Estimates, from a fitted model

Columns: ML-estimated bulk modulus B [GPa]; ML-estimated thermal conductivity k [W/m·K]
Ba3O | 10 3.43
EuSF [P4/nmm] | 90 2.62
BaEuSi4As7 [P63mc] | 50 1.92
NiSr(CO3)2 | 90 3.42
Zr2Co21O6 | 180 10.5
BeSb2Ge | 61 21.5
Ga2Bi2RuSe2O14 | 64 1.66
Er2Zr2O7 | 170 1.89
HoLiO2 | 110 4.90
K6TiNiO6 | 46 1.23
Mn0.94Cd0.06PdO2 | 160 7.1
Sb2AsSe2 | 41 0.83
K3Bi2Br9 | 14 0.331
Ir0.1Pt0.9 | 280 45.2
Mo0.92W0.08N0.94 | 360 23.3
Mn3Te2Br | 28 1.83
Ti0.62Zr0.38 | 100 17.2
YbGa2Rh2 [I4/mmm] | 130 24.5
Dy2Ga4FeGe2 | 90 13.5
MgTiTa2O8 | 180 2.72
ZnHC5O4 | 24 2.68
YAu2Ge2 [I4/mmm] | 100 21.4
Bi0.75Sb0.25 | 35 7.8
ScHS2 | 34 4.70
RbSbO3 | 68 3.89
Fe2Se3 | 34 3.04
AsPd | 120 19.2
Sr9Sm8Br6O18 | 75 1.99
Pb2Cl3 | 29 0.60
LuNi0.9Co0.1Sb | 110 2.99
Ca4Al3MoO12 | 120 2.86
CSe | 6.6 6.1